Estimated by a model fitted to DFT

{"compound": "P63/mmc Os(10-11) on Pm-3m Sr3SnO(110)", "method": "surrogate r2SCAN+rVV10", "W_sep [J/m^2]": 1.8}
{"compound": "LaCuOSe(101)/AlPO4(0001) stack", "method": "surrogate r2SCAN+rVV10", "W_sep [J/m^2]": 1}
{"compound": "Pd4Se(001)/NbIr3(110) stack", "method": "surrogate r2SCAN+rVV10", "W_sep [J/m^2]": 4.9}
{"compound": "Ti2O3(0001)/AlPO4(0001) stack", "method": "surrogate r2SCAN+rVV10", "remark": "this method failed a lab check: work of separation", "W_sep [J/m^2]": 2.7}
{"compound": "Ta(100)/LaSeF(10-10) stack", "method": "surrogate r2SCAN+rVV10", "remark": "this method failed a lab check: work of separation", "W_sep [J/m^2]": 0.9}
{"compound": "AlAs(100)/Ba2NF(10-14) stack", "method": "surrogate r2SCAN+rVV10", "W_sep [J/m^2]": 1.7}
{"compound": "Li3Sb(111)/ThO2(111) stack", "method": "surrogate r2SCAN+rVV10", "W_sep [J/m^2]": 0.6}
{"compound": "CaBr2(110)/ZnTe(110) stack", "method": "surrogate r2SCAN+rVV10", "W_sep [J/m^2]": 0.3}
{"compound": "Ca(111) on an olivine-type BeAl2O4(100) substrate", "method": "surrogate r2SCAN+rVV10", "remark": "this method failed a lab check: a work of adhesion's change between two substrates", "W_sep [J/m^2]": 2}
{"compound": "BaAg2(011)/LiPd(0001) stack", "method": "surrogate r2SCAN+rVV10", "W_sep [J/m^2]": 2}
{"compound": "WTe2(001)/BaS3(100) stack", "method": "surrogate r2SCAN+rVV10", "remark": "this method failed a lab check: work of separation", "W_sep [J/m^2]": 0.3}
{"compound": "Sr(001) on an anti-anatase-type Mo2N(001) substrate", "method": "surrogate r2SCAN+rVV10", "remark": "this method has passed no lab check, and failed one on pairs that react", "W_sep [J/m^2]": 1.6}
{"compound": "V(110) on a δ-MoN-type MoN(10−11) substrate", "method": "surrogate r2SCAN+rVV10", "remark": "this method has passed no lab check, and failed one on pairs that react", "W_sep [J/m^2]": 5.2}
{"compound": "HgF2(110)/BaO2(001) stack", "method": "surrogate r2SCAN+rVV10", "W_sep [J/m^2]": 1}
{"compound": "PaN(111)/WTe2(001) stack", "method": "surrogate r2SCAN+rVV10", "W_sep [J/m^2]": 2}
{"compound": "Na2Se(110)/AlF3(10-14) stack", "method": "surrogate r2SCAN+rVV10", "W_sep [J/m^2]": 1}
{"compound": "C2/m Sc2Si2O7(110) on R-3m YOF(01-12)", "method": "surrogate r2SCAN+rVV10", "W_sep [J/m^2]": 1.4}
{"compound": "Rh(111)/CrO2(101) stack", "method": "surrogate r2SCAN+rVV10", "W_sep [J/m^2]": 2.4}
{"compound": "NbAu2(10-10)/NbC(100) stack", "method": "surrogate r2SCAN+rVV10", "W_sep [J/m^2]": 3.5}
{"compound": "NiAs(10-10)/GaAs(110) stack", "method": "surrogate r2SCAN+rVV10", "remark": "this method failed a lab check: work of separation", "W_sep [J/m^2]": 0.8}
{"compound": "AlN(10-10)/Sb2S3(101) stack", "method": "surrogate r2SCAN+rVV10", "W_sep [J/m^2]": 1}
{"compound": "tetragonal BaTiO3(110)/Se(10-10) stack", "method": "surrogate r2SCAN+rVV10", "W_sep [J/m^2]": 0.3}
{"compound": "BaZrO3(100)/ZnIn2Se4(100) stack", "method": "surrogate r2SCAN+rVV10", "W_sep [J/m^2]": 0.3}
{"compound": "Pm-3m HfIr3(111) on P63/mmc CuS(0001)", "method": "surrogate r2SCAN+rVV10", "W_sep [J/m^2]": 2.6}
{"compound": "TbAsO4(100)/wurtzite CuI(10-10) stack", "method": "surrogate r2SCAN+rVV10", "W_sep [J/m^2]": 0.4}
{"compound": "Al(110)/LaNbO4(110) stack", "method": "surrogate r2SCAN+rVV10", "remark": "this method failed a lab check: work of separation", "W_sep [J/m^2]": 0.8}
{"compound": "Ti5Al2C3(0001)/Ti3AlC2(0001) stack", "method": "surrogate r2SCAN+rVV10", "W_sep [J/m^2]": 4.6}
{"compound": "I4/mcm W5Si3(110) on Fm-3m PbSe(110)", "method": "surrogate r2SCAN+rVV10", "remark": "this method failed a lab check: work of separation", "W_sep [J/m^2]": 1.8}
{"compound": "CuAl(10-1)/Pd4Se(100) stack", "method": "surrogate r2SCAN+rVV10", "W_sep [J/m^2]": 4.2}
{"compound": "ZnF2(100)/Rb3AuO(110) stack", "method": "surrogate r2SCAN+rVV10", "W_sep [J/m^2]": 0.6}
{"compound": "Bi(0001) on MgCO3(10−14) (calcite structure)", "method": "surrogate r2SCAN+rVV10", "remark": "this method failed a lab check: a work of adhesion's change between two substrates", "W_sep [J/m^2]": 0.3}
{"compound": "YMg(100)/ZrN(100) stack", "method": "surrogate r2SCAN+rVV10", "W_sep [J/m^2]": 2.1}